{"compound": "In3AlO6", "space_group": "Ia-3", "system": "Ni on Al's site", "method": "ML-r2SCAN with HSE06 band edges", "remark": "further charges may be stable", "trap depth E_c − E_t (0/+1) [eV]": 2.05}